Estimates from a network trained on simulations for known or invented materials.

With ML-DFT (r2SCAN), we obtain for a crystalline AlMn gate electrode on a-HfO2 (remark: a learned potential made the glass) an ideal work of separation with unrelaxed surfaces of 2.27 J m-2.